Output of a DFT surrogate for real and hypothetical materials (not first-principles results).

In₄NiAsSe₇ (C2, #5), neutral V_In defect | ML-r²SCAN+rVV10 | ΔM_tot per vacancy: 0.29 μB
ZrAl₄C₄ (P-3m1, #164), neutral V_C defect | ML-r²SCAN | ΔM_tot per vacancy: -0.01 μB
HfAu₂S (Cmcm, #63), neutral V_Au defect | ML-r²SCAN | ΔM_tot per vacancy: 0.00 μB
KYbMo₂O₈ (Pbcn, #60), neutral V_O defect | ML-r²SCAN | ΔM_tot per vacancy: 0.43 μB
Ca₂GeO₄ (Fd-3m, #227), neutral V_O defect | ML-HSE | ΔM_tot per vacancy: 0.00 μB
KSr₃BiTe₂ (Cc, #9), neutral V_Te defect | ML-r²SCAN | ΔM_tot per vacancy: 0.00 μB
FeRhIn₂ (I4/mmm, #139), neutral V_Fe defect | ML-r²SCAN | ΔM_tot per vacancy: 2.72 μB
Ca4Ga2N (I41/amd), neutral Ga vacancy | ML-r²SCAN | ΔM_tot per vacancy: 0.00 μB
BaGe₂O₅ (Cmce, #64), neutral V_O defect | ML-r²SCAN | ΔM_tot per vacancy: 0.00 μB
NH₄Rb₄Mn₂Cl₉ (I-4m2, #119), neutral V_Cl defect | ML-r²SCAN+rVV10 | ΔM_tot per vacancy: 1.03 μB
Y13Zr13Ga26Cu4Bi22 (F-43m), neutral Zr vacancy | ML-r²SCAN | ΔM_tot per vacancy: 0.00 μB
NaV₃N₄ (Pm-3m, #221), neutral v_N defect | ML-r²SCAN | ΔM_tot per vacancy: 0.08 μB
Mg₂Zr₄ZnSiPt₂ (Cmmm, #65), neutral V_Mg defect | ML-r²SCAN | ΔM_tot per vacancy: 0.00 μB
Tl₂Ir₂O₇ (Pnnm, #58), neutral V_O defect | ML-r²SCAN | ΔM_tot per vacancy: 0.00 μB
CaCuSn2 (Cmcm), neutral Ca vacancy | ML-r²SCAN | ΔM_tot per vacancy: 0.00 μB
Li₂In₃SbO₈ (R-3m, #166), neutral V_O defect | ML-B3LYP | ΔM_tot per vacancy: 0.00 μB